Estimates, from a fitted model

For each compound: ML-estimated tensile modulus [GPa]; ML-estimated thermal conductivity k [W/(m K)]; ML-estimated average volume per atom [Å^3]
Bi$_{0.93}$Sb$_{0.07}$ 37.4 7.8 34.7
Y$_2$Pt$_{1.92}$Pd$_{0.08}$O$_7$ 224 5.9 11.93
Ti0.91In0.09 (space group P63/mmc) 126 5.9 17.87
MnCoSe$_3$ 88 1.78 18.40
Sc$_{0.98}$Mg$_{0.02}$N 391 21.3 11.28
Bi$_2$BaO$_4$ 46.0 1.63 19.15
Dy$_2$Ge$_2$S$_7$ 64 1.45 23.0